Learned estimates of DFT results for known or invented materials (not simulated directly)

With ML-DFT (r2SCAN), we obtain for K2CeSi3O9 (P63/m) (at 300 K) a lattice thermal conductivity κ$_{l}$ in the absence of isotopic disorder of 1.36 W/mK. With ML-r²SCAN+rVV10, we obtain for Zn$_{3}$Na$_{2}$SiSb$_{2}$As$_{2}$ (I4/mmm, no. 139) a bulk modulus of 43.2 GPa. Calculations on amorphous Si$_{24}$Te$_{32}$S$_{44}$ (at.%) with ML-r²SCAN+rVV10 (remark: a learned potential made the glass) yield an elastic modulus of 13.7 GPa. Calculations on Cu$_{3}$KP$_{3}$O$_{8}$F$_{6}$ (C2/c, no. 15) with ML-DFT (r2SCAN) yield an average electron effective mass of 28 m₀. With ML-RPBE, we obtain for the (010) surface plane of Zr-Mo-Ru compound Zr$_{6}$MoRu$_{5}$ (Cmmm, no. 65) an E$_{ad}$ of H using RPBE of -0.93 eV. Calculations on hexagonal La(0001)/hexagonal NiSb(10-10) with ML-r²SCAN+rVV10 (remark: this method failed a lab check) yield a work of separation (WoS) of 2.45 J m⁻². With ML-r²SCAN+U, we obtain for MnSiTiO$_{6}$ (P4$_{2}$nm, no. 102) a predicted VBM–CBM gap of 1.30 eV. With ML-DFT (r2SCAN), we obtain for Rh2IrSn4 (C2/m) a plasma frequency of 4.51 eV. With ML-DFT (r2SCAN), we obtain for the (0001) surface plane of TlScS$_{2}$ (thallium scandium sulfide) (P6$_{3}$/mmc, no. 194) an ionization energy of 4.36 eV. Calculations on a Cl substitutional on O (Cl$_{\mathrm{O}}$) in Zn$_{2}$TiO$_{4}$ (zinc titanium oxide) (P4$_{3}$22, no. 95) with ML-hybrid DFT (HSE06) (remark: further charges may be stable) yield a (+1/0) CTL above the VBM of 3.58 eV. With ML-r²SCAN+rVV10, we obtain for amorphous silicon barium magnesium oxide (Ba/(Si+Ba+Mg) = 0.27, Mg/(Si+Ba+Mg) = 0.11) (remark: a learned potential made the glass) an elastic modulus of 59 GPa. With ML-DD-RSH-CAM, we obtain for As vacancy in MgGeAsP (Cc) (remark: further charges may be stable) a (0/-1) CTL above the VBM of 0.89 eV. With ML-r²SCAN+rVV10, we obtain for amorphous H$_{55}$Si$_{24}$B$_{18}$N$_{3}$ (density 2.214 g/cm³) (remark: a learned potential made the glass) a ΔE$_{form}$ of 0.12 eV/atom. With ML-r²SCAN and r²SCAN+rVV10, we obtain for MgB$_{2}$TeSe$_{3}$ (P1, no. 1) a high-frequency dielectric constant of 6.68. Calculations on the (011) surface plane of Ni$_{3}$(HPO$_{4}$)(SO$_{3}$)$_{2}$·H$_{2}$O (P-1, no. 2) (from the bulk band edges) with ML-DFT (r2SCAN) yield an ionization energy of 7.35 eV. Calculations on amorphous Si$_{0.76}$La$_{0.24}$O$_{1.689}$N$_{0.127}$ with ML-DFT (r2SCAN) (remark: a learned potential made the glass) yield an energy of formation per atom of -2.96 eV/atom. Calculations on the interface of In$_{0.4375}$Ga$_{0.5625}$P$_{0.3125}$Sb$_{0.6875}$ with Al$_{0.625}$In$_{0.375}$As, (001) orientation, at the in-plane lattice constant of In$_{0.25}$Al$_{0.75}$As with ML-HSE06 + spin-orbit coupling (remark: this method failed a lab check) yield an E$_{c}$(In$_{0.375}$Al$_{0.625}$As) - E$_{c}$(In$_{0.4375}$Ga$_{0.5625}$P$_{0.3125}$Sb$_{0.6875}$) of 0.17 eV. Calculations on Nb$_{2}$Si$_{5}$Ni$_{4}$Ir$_{6}$ (I4/mcm, no. 140) with ML-DFT (PBEsol) yield a bulk modulus of 266 GPa. With ML-r²SCAN+rVV10, we obtain for Fm-3m Al(110) on Pnma CaH2(100) (remark: this method failed a lab check) a work of separation (WoS) of 1.05 J m⁻². Calculations on SnAg$_{2}$BaSe$_{2}$S$_{2}$ (C2, no. 5) with ML-r²SCAN+rVV10 yield an effective mass (holes) of 0.42 m₀. Calculations on bilayer NbReTe4 with ML-r²SCAN+rVV10 (remark: this method failed a lab check) yield a reversible work of separation per unit interface area of 0.347 J m⁻². With ML-DFT (r2SCAN), we obtain for the (010) surface plane of Cu$_{3}$InS$_{4}$ (copper indium sulfide) (Pmn2$_{1}$, no. 31) a hydrogen adsorption energy calculated with the r²SCAN functional of -0.57 eV. Calculations on amorphous Ca$_{0.76}$Al$_{0.24}$O$_{0.56}$N$_{0.373}$ with ML-r²SCAN+rVV10 (remark: a learned potential made the glass) yield a volumetric mass density of 2.90 g/cm³. With ML-DFT (r2SCAN), we obtain for the Zr-Cu-Sn compound Zr$_{6}$CuSn$_{2}$ (P-62m, no. 189) a bulk modulus of 111 GPa.